These calculated values have been blurred a little, so none is exact

Indium on the zinc site next to hydrogen at an interstitial site in zincite (ZnO) was studied in approximate HSE06 hybrid DFT, where its pair binding energy (In_Zn^{1+} + H_i^{1+} → (In_Zn-H_i)^{2+}, > 0 is attractive) equals -0.62 eV.
Within approximate HSE06 hybrid DFT, magnesium on the aluminum site next to copper at an interstitial site in α-Al2O3 (remark: the host may rearrange around Mg_Al–Cu_i(-2); Mg_Al–Cu_i can rearrange into a lower defect; the host may rearrange around Cu_i(-1)) is found to have a pair binding energy (Mg_Al^{1-} + Cu_i^{1-} → (Mg_Al-Cu_i)^{2-}, > 0 is attractive) of -0.33 eV.
A carbon-on-silicon antisite next to oxygen on the carbon site in 4H-SiC was studied in approximate HSE06 hybrid DFT, where its pair binding energy (C_Si^{0} + O_C^{2+} → (C_Si-O_C)^{2+}, > 0 is attractive) equals 1.22 eV.
Within approximate HSE06 hybrid DFT, N on O's site next to Si on Hf's site in monoclinic HfO2 in P21/c is found to have a pair binding energy (N_O^{2+} + Si_Hf^{0} → (N_O-Si_Hf)^{2+}, > 0 is attractive) of 1.87 eV.
Within approximate HSE06 hybrid DFT, nitrogen on the oxygen site next to zirconium on the silicon site in low quartz (SiO2) is found to have a (0/1-) CTL above the VBM of 3.79 eV.
Within approximate r2SCAN meta-GGA, interstitial silver (Ag_i) diffusion in GeO2 in P4_2/mnm, #136 (rutile, 1+ charge state) is found to have an E_mig along [0 0 1] of 0.07 eV.
Within approximate HSE06 hybrid DFT, zirconium on the gallium site next to an oxygen self-interstitial in monoclinic Ga2O3 is found to have a pair binding energy (Zr_Ga^{1+} + O_i^{1+} → (Zr_Ga-O_i)^{2+}, > 0 is attractive) of -0.12 eV.
Within approximate r2SCAN meta-GGA, Re migration by the vacancy mechanism in Nb in Im-3m (bcc, on Nb's site, paired with a vacancy of Nb) is found to have an energy barrier for three-dimensional migration of 2.36 eV.
Within approximate HSE06 hybrid DFT, substitutional arsenic next to carbon at an interstitial site in diamond cubic Si in Fd-3m, #227 is found to have a pair binding energy (As_Si^{1+} + C_i^{0} → (As_Si-C_i)^{1+}, > 0 is attractive) of 0.36 eV.
Within approximate HSE06 hybrid DFT, La on Sr's site next to Mg on Ti's site in tetragonal SrTiO3 in I4/mcm (remark: sensitive to the host's soft mode; the perfect host can distort, which the reference lacks; the host may rearrange around La_Sr–Mg_Ti(+1)) is found to have a (1+/1-) CTL above the VBM of 0.07 eV.
Strontium on the hafnium site next to tungsten on the hafnium site in ordered Hf0.5Zr0.5O2 in Pc, #7 (an ordered alloy) was studied in approximate HSE06 hybrid DFT, where its pair binding energy (Sr_Hf^{2-} + W_Hf^{1-} → (Sr_Hf-W_Hf)^{3-}, > 0 is attractive) equals -0.07 eV.
Cobalt-vacancy-assisted migration of cobalt-site copper in CoSi2 in Fm-3m, #225 (fluorite-type) was studied in approximate r2SCAN meta-GGA, where its energy barrier for three-dimensional migration equals 2.56 eV.